Q: What does ML-HSE06 give for a-Te0.45Se0.55 (remark: a learned potential made the glass)?
A: The estimated band gap excluding tail states is 1.45 eV.

Q: What does ML-r²SCAN+U give for Ti10Nb3Zn3O30 [P-1, no. 2]?
A: The E_f is -3.02 eV per atom.

Q: What does ML-r²SCAN give for CsMoF7 [Pa-3, no. 205]?
A: The estimated band-gap energy is 3.92 eV.

Q: What does ML-HSE06+D3 give for FeGa2Se5 [Pmn21, no. 31]?
A: The E_f is -0.51 eV per atom.

Q: What does ML-r²SCAN+rVV10 give for ML PbI2 contacted by TiN (100)?
A: The unrelaxed work of separation W_sep is 0.40 J/m^2.

Q: What does ML-r²SCAN+rVV10 give for the BiPO4 bilayer (remark: this method failed a lab check)?
A: The work of adhesion (W_ad) is 0.389 J/m^2.

Q: What does ML-HSE06 give for TiAl4Si2C6 [P-3m1, no. 164]?
A: The estimated band-gap energy is 0.13 eV.

Task: estimate the ML-r²SCAN+U result for CeAlO2F2 [Pm, no. 6] (remark: without LO-TO splitting).
Answer: highest-frequency Γ mode without LO–TO splitting 721 1/cm

Task: estimate the ML-r²SCAN with HSE06's shift result for a-La0.42W0.37Al0.21O2.055 (remark: a learned potential made the glass; this method failed a lab check).
Answer: estimated band gap energy by the Tauc method 4.52 eV

Task: estimate the ML-r²SCAN result for RhPd4Au [C2/m, no. 12].
Answer: plasma frequency 5.12 eV

Q: What does ML-r²SCAN+rVV10 give for Fm-3m Rh2P(100) on R-3m Pt3Te4(0001) (remark: this method failed a lab check)?
A: The ideal work of separation (W_sep) is 2.43 J/m^2.

Q: What does ML-r²SCAN+rVV10 give for bismuth fluoride (BiF3) [C2/m, no. 12]?
A: The E_f is -2.61 eV per atom.